Machine-learning estimates, not calculations

Ta (110) (Im-3m) deposited on CuInO2 (11-20) (R-3m) by estimated r2SCAN+rVV10 (remark: this method failed a lab check: work of separation) → work of separation 3.44 J/m²
Mo2C (101) (Pbcn) deposited on Fe (111) (Im-3m) by estimated r2SCAN+rVV10 → work of separation 4.56 J/m²
Cu2SnTe3 (010) (Imm2) deposited on ZrSi2 (010) (Cmcm) by estimated r2SCAN+rVV10 → work of separation 1.71 J/m²
Pm-3m MgAg(111) on P63/mmc BN(0001) by estimated r2SCAN+rVV10 (remark: this method failed a lab check: work of separation) → work of separation 0.39 J/m²
C (0001) (P6_3/mmc) deposited on Zn2SnO4 (001) (Imma) [spinel (100)] by estimated r2SCAN+rVV10 (remark: this method failed a lab check: work of separation) → work of separation 0.44 J/m²
K (100) (Im-3m) deposited on HfIr3 (100) (Pm-3m) by estimated r2SCAN+rVV10 → work of separation 1.63 J/m²
RuB2 (100) (Pmmn) deposited on Gd2BiO2 (101) (I4/mmm) by estimated r2SCAN+rVV10 → work of separation 1.88 J/m²
LaZn (111) (Pm-3m) deposited on BeF2 (10-10) (P3_121) by estimated r2SCAN+rVV10 (remark: this method failed a lab check: work of separation) → work of separation 0.86 J/m²
Rh2P (110) (Fm-3m) deposited on MgGeP2 (100) (I-42d) by estimated r2SCAN+rVV10 (remark: this method failed a lab check: work of separation) → work of separation 2.07 J/m²
PrCd (100) (Pm-3m) deposited on Ni3P (100) (I-4) by estimated r2SCAN+rVV10 → work of separation 3.42 J/m²
TaMoN (001) (P4/nmm) deposited on Pd2Ge (10-10) (P-62m) by estimated r2SCAN+rVV10 → work of separation 2.09 J/m²
GdScO3 (001) (Pnma) deposited on CaH2 (011) (Pnma) by estimated r2SCAN+rVV10 → work of separation 1.77 J/m²
Pd (110) (Fm-3m) deposited on Zr5Te4 (100) (I4/m) by estimated r2SCAN+rVV10 → work of separation 3.19 J/m²
HfTe2 (0001) (P-3m1) deposited on Ni3Sn4 (100) (C2/m) by estimated r2SCAN+rVV10 → work of separation 1.09 J/m²
W (111) (Im-3m) deposited on ScSi (010) (Cmcm) by estimated r2SCAN+rVV10 → work of separation 3.59 J/m²
Al (111) on NbO (110) (niobium monoxide structure) by estimated r2SCAN+rVV10 (remark: this method has passed no lab check, and failed one on pairs that react) → work of separation 2.93 J/m²
Pm-3m CoGa(110) on P63/mmc TlInS2(0001) by estimated r2SCAN+rVV10 (remark: this method failed a lab check: work of separation) → work of separation 0.66 J/m²
ZrAl3 (101) (I4/mmm) deposited on NaCl (100) (Fm-3m) by estimated r2SCAN+rVV10 (remark: this method failed a lab check: work of separation) → work of separation 0.31 J/m²
LaAlO3 (10-14) (R-3c) deposited on GdGaO3 (001) (Pnma) by estimated r2SCAN+rVV10 → work of separation 3.68 J/m²
ZrTe2 (0001) (P-3m1) deposited on BeSiN2 (010) (Pna2_1) by estimated r2SCAN+rVV10 (remark: this method failed a lab check: work of separation) → work of separation 0.35 J/m²
Al (110) (Fm-3m) deposited on LaYO3 (100) (Pnma) by estimated r2SCAN+rVV10 (remark: this method failed a lab check: work of separation) → work of separation 1.38 J/m²
Fm-3m Yb(100) on I4/mmm K2MgH4(001) by estimated r2SCAN+rVV10 (remark: this method failed a lab check: work of separation) → work of separation 0.45 J/m²
RuAl(110) on Ni2B(112) (CuAl2 structure) by estimated r2SCAN+rVV10 (remark: this method has passed no lab check, and failed one on pairs that react) → work of separation 4.37 J/m²
Mg (0001) (P6_3/mmc) deposited on Na2Se (111) (Fm-3m) by estimated r2SCAN+rVV10 (remark: this method failed a lab check: work of separation) → work of separation 0.29 J/m²